Predictions of a model fitted to DFT for possibly hypothetical materials (not first-principles results):

crystal	theory	remark	valence band lineup (film measured from the substrate) [eV]
SrTe(100) deposited on SrTiO$_{3}$(100), coincidence cell 2	ML-r²SCAN+rVV10 with HSE06 band edges	-	2.76
ZrS$_{3}$(001) deposited on BaMgF$_{4}$(010)	ML-r²SCAN+rVV10 with HSE06 band edges	-	3.38
LaCuO$_{2}$(01-12) deposited on Bi$_{2}$O$_{2}$Se(103)	ML-r²SCAN+rVV10 with HSE06 band edges	-	-0.53
KNbO$_{3}$(010) deposited on YF$_{3}$(101)	ML-r²SCAN+rVV10 with HSE06 band edges	-	2.89
SnF$_{4}$(001) deposited on ZnTe(100)	ML-r²SCAN+rVV10 with HSE06 band edges	-	-5.51
AlInN$_{2}$(100) [wurtzite (11-20)] deposited on Ta$_{2}$O$_{5}$(110)	ML-r²SCAN+rVV10 with HSE06 band edges	-	1.82
TlInTe$_{2}$(100) deposited on Xe(111)	ML-r²SCAN+rVV10 with HSE06 band edges	-	2.74
P63/m Si3N4(0001) on R-3m RbErS2(0001), fit 2	ML-r²SCAN+rVV10 with HSE06 band edges	4f levels left out	-2.90
CdTe(110) deposited on HoN(100)	ML-r²SCAN+rVV10 with HSE06 band edges	4f levels left out	-0.30
B$_{6}$P(10-11) deposited on CuAlS$_{2}$(110), coincidence cell 2	ML-r²SCAN+rVV10 with HSE06 band edges	-	0.13
Pna21 MgSiN2(010) on R-3 SbI3(01-12)	ML-r²SCAN+rVV10 with HSE06 band edges	-	-0.71
SrO(100) deposited on As$_{2}$Te$_{3}$(100), coincidence cell 2	ML-r²SCAN+rVV10 with HSE06 band edges	-	-0.68
Cu$_{2}$CdSnS$_{4}$(001) deposited on MgB$_{9}$N(0001)	ML-r²SCAN+rVV10 with HSE06 band edges	-	0.12
Bi$_{2}$Se$_{3}$(0001) deposited on LiO(0001)	ML-r²SCAN+rVV10 with HSE06 band edges	-	-0.22
CdBr$_{2}$(0001) [4H polytype] deposited on hexagonal ZnS(0001)A [4H polytype]	ML-r²SCAN+rVV10 with HSE06 band edges	-	-0.78
LaOS(201) deposited on Nb$_{2}$O$_{5}$(111)	ML-r²SCAN+rVV10 with HSE06 band edges	-	2.94
SrBi$_{2}$O$_{4}$(100) deposited on Ge(100), coincidence cell 2	ML-r²SCAN+rVV10 with HSE06 band edges	-	-2.72
AgBr(111) deposited on Ag$_{4}$SiO$_{4}$(111)	ML-r²SCAN+rVV10 with HSE06 band edges	-	0.08
BaAgP(10-12) deposited on ZnO(0001)A	ML-r²SCAN+rVV10 with HSE06 band edges	-	2.41
I-42d ZnGeAs2(100) on P21/m HfSe3(001)	ML-r²SCAN+rVV10 with HSE06 band edges	-	0.56
Pnma YF3(111) on R-3c InF3(01-12)	ML-r²SCAN+rVV10 with HSE06 band edges	-	0.33
GeAsSe(001) deposited on ferroelectric orthorhombic HfO$_{2}$(110)	ML-r²SCAN+rVV10 with HSE06 band edges	-	0.79
YF$_{3}$(010) deposited on GdTaO$_{4}$(001)	ML-r²SCAN+rVV10 with HSE06 band edges	4f levels left out	-2.54
AgInS$_{2}$(101) deposited on PbSe(111)	ML-r²SCAN+rVV10 with HSE06 band edges	-	-1.20